Machine-learning estimates, not calculations

| crystal | symmetry | case | functional | result |
|---|---|---|---|---|
| alpha-quartz silicon(IV) oxide | No. 154 | As–Lu defect pair (As_{O}–Lu_{Si}) | ML-estimated HSE | pairing energy (p-type limit, E_F = E_v, energy cost of separating the pair) 5.27 eV |
| gallium mononitride | - | Ta–Li defect pair (Ta_{Ga}–Li_{i}) | ML-estimated HSE | pairing energy (Ta_{Ga}[+1] + Li_{i}[+1] ⇌ (Ta_{Ga}-Li_{i})[+2], energy cost of separating the pair) -0.3 eV |
| cubic zinc monosulfide | - | Sc–Na defect pair (Sc_{Zn}–Na_{i}) | ML-estimated HSE | pairing energy (Sc_{Zn}[-1] + Na_{i}[+1] ⇌ (Sc_{Zn}-Na_{i})[0], energy cost of separating the pair) 0.78 eV |
| alpha-aluminum(III) oxide | No. 167 | Ga–La defect pair (Ga_{Al}–La_{Al}) | surrogate HSE | pairing energy (Ga_{Al}[0] + La_{Al}[0] ⇌ (Ga_{Al}-La_{Al})[0], energy cost of separating the pair) 0.1 eV |
| β-Ga2O3 | C2/m | C on O's site next to interstitial Na | ML-predicted HSE | pairing energy (E_F = E_v + E_g/2, energy cost of separating the pair) -0.78 eV |
| 4H-SiC | P63mc | Sn on Si's site next to Ti on Si's site | ML-predicted HSE | pairing energy (Sn_{Si}[0] + Ti_{Si}[0] ⇌ (Sn_{Si}-Ti_{Si})[0], energy cost of separating the pair) -0.01 eV |
| magnesium monoxide | - | Cl–N defect pair (Cl_{O}–N_{i}) | surrogate HSE | pairing energy (Cl_{O}[+1] + N_{i}[+2] ⇌ (Cl_{O}-N_{i})[+3], energy cost of separating the pair) -0.92 eV |
| monoclinic ordered Hf0.5Zr0.5O2 | No. 7 | Zr–H defect pair (Zr_{Hf}–H_{i}), ordered arrangement of the alloy atoms | ML-HSE | pairing energy (neutral defects, energy cost of separating the pair) 0.19 eV |
| diamond cubic Si | Fd-3m | Sc on Si's site next to interstitial Cl | surrogate HSE | pairing energy (Sc_{Si}[-1] + Cl_{i}[+1] ⇌ (Sc_{Si}-Cl_{i})[0], energy cost of separating the pair) 1.12 eV |
| cadmium(II) telluride | - | I–Na defect pair (I_{Te}–Na_{Cd}) | ML-estimated HSE | pairing energy (I_{Te}[+1] + Na_{Cd}[-1] ⇌ (I_{Te}-Na_{Cd})[0], energy cost of separating the pair) 0.62 eV |
| monoclinic ZrO2 | P21/c | Cu on Zr's site next to N on O's site | ML-predicted HSE | pairing energy (neutral defects, energy cost of separating the pair) 3.54 eV |
| bixbyite diindium trioxide | No. 206 | Be–Ca defect pair (Be_{In}–Ca_{In}) | ML-predicted HSE | pairing energy (neutral defects, energy cost of separating the pair) 1.34 eV |
| rutile tin(IV) oxide | - | Ca–Ga defect pair (Ca_{Sn}–Ga_{Sn}) | ML-predicted HSE | pairing energy (Ca_{Sn}[-2] + Ga_{Sn}[-1] ⇌ (Ca_{Sn}-Ga_{Sn})[-3], energy cost of separating the pair) -0.7 eV |
| indium monophosphide | - | Mg–N defect pair (Mg_{In}–N_{i}) | surrogate HSE | pairing energy (Mg_{In}[-1] + N_{i}[0] ⇌ (Mg_{In}-N_{i})[-1], energy cost of separating the pair) 0.4 eV |
| rutile germanium(IV) oxide | - | P–W defect pair (P_{Ge}–W_{Ge}) | ML-predicted HSE | pairing energy (P_{Ge}[+1] + W_{Ge}[+1] ⇌ (P_{Ge}-W_{Ge})[+2], energy cost of separating the pair) -0.1 eV |
| InGaZnO4 | P2/m | Ge on Ga's site next to a vacancy of In, an ordered alloy | ML-estimated HSE | pairing energy (Ge_{Ga}[+1] + V_{In}[0] + h⁺ ⇌ (Ge_{Ga}-V_{In})[+2], energy cost of separating the pair) 0.21 eV |
| h-BN | P63/mmc | Ga on B's site next to Mg on B's site | ML-estimated HSE | pairing energy (n-type limit, E_F = E_c, energy cost of separating the pair) -0.7 eV |
| cubic yttrium sesquioxide | - | W–Co defect pair (W_{Y}–Co_{i}) | surrogate HSE | pairing energy (neutral defects, energy cost of separating the pair) 1 eV |
| monoclinic HfO2 | P21/c | B on Hf's site next to interstitial Ni | estimated HSE | pairing energy (B_{Hf}[-1] + Ni_{i}[0] ⇌ (B_{Hf}-Ni_{i})[-1], energy cost of separating the pair) 1.65 eV |
| α-tin(II) oxide | - | Sc–Co defect pair (Sc_{Sn}–Co_{i}) | estimated HSE | pairing energy (Sc_{Sn}[-1] + Co_{i}[+2] ⇌ (Sc_{Sn}-Co_{i})[+1], energy cost of separating the pair) 0.92 eV |
| wurtzite ZnO | P63mc | interstitial Cl next to interstitial K | ML-HSE | pairing energy (Cl_{i}[+1] + K_{i}[+1] ⇌ (Cl_{i}-K_{i})[+2], energy cost of separating the pair) -0.27 eV |
| tetragonal SrTiO3 | I4/mcm | C on Ti's site next to interstitial Cl | ML-HSE | pairing energy (Fermi level at the host's own trapped hole's level, energy cost of separating the pair) 0.82 eV |
| gallium monoarsenide | - | Ag–Se defect pair (Ag_{Ga}–Se_{As}) | estimated HSE | pairing energy (p-type limit, E_F = E_v, energy cost of separating the pair) 0.45 eV |
| sinoite (disilicon dinitride oxide) | - | Ca–vacancy defect pair (Ca_{Si}–V_{N}) | ML-estimated HSE | pairing energy (n-type limit, E_F = E_c, energy cost of separating the pair) -0.67 eV |